Estimated by a model fitted to DFT

At the ML-predicted r²SCAN+rVV10 level, F$\bar{4}$3m BeS(110) with a F$\bar{4}$3m AlSb(110) overlayer shows a work of separation of 0.2 J/m².

At the ML-predicted r²SCAN+rVV10 level, Fm$\bar{3}$m ThO$_{2}$(110) with a P2$_{1}$3 ZrOS(110) overlayer shows a work of separation of 1.9 J/m².